Properties predicted by machine learning for materials that may not exist:

We ran ML-r²SCAN with hybrid band edges on a-La0.5B0.5O1.09N0.27/Si (remark: a learned potential made the glass; this method failed a lab check) and found that its electron barrier is 2.05 eV.
We ran ML-r²SCAN+rVV10 on 1L-MoSe2/Pd(110) and found that its unrelaxed work of separation is 1.47 J/m².
We ran ML-r²SCAN on trigonal Hf4Sc10Pb2SN4 (#164) and found that its estimated band gap is 0.00 eV.
When cubic Zr26Ni27Sn27 (#216) is calculated with ML-r²SCAN, the plasma frequency is 1.37 eV.
When the (011) face of orthorhombic Mg2Ge2O4(O2) (#51) is calculated with ML-r²SCAN+rVV10, the ionization potential is 7.41 eV.
We ran ML-r²SCAN on a dilute Rh solute in W (Im-3m) and found that its heat of solution from its element is 0.97 eV.
When the interface of InAlP (In fraction 0.5) with InAlAs (In fraction 0.125), strained to GaAs (001) is calculated with ML-HSE06 + spin-orbit coupling (remark: this method failed a lab check), the electron barrier from the first layer into the second is 0.04 eV.
We ran ML-r²SCAN+rVV10 on amorphous 71ZnO-21.9Ga2O3-7.1In2O3 (mol%) (remark: a learned potential made the glass) and found that its formation energy is -1.74 eV/atom.